Estimated by a model fitted to DFT

| Compound | System | Functional | Remark | Result |
|---|---|---|---|---|
| 4H-SiC | first-neighbour pair formed by Pt substituting for Si and the Sb-on-C substitution | ML-predicted HSE06 | - | binding energy (positive if they attract) (Pt_Si(0) + Sb_C(+1) → Pt_Si–Sb_C(+1)) 0.84 eV |
| monoclinic HfO2 | S in place of one O atom paired with interstitial C | ML-HSE06 | shallow levels aren't counted | -2/-3 charge-state transition energy above the VBM 5.31 eV |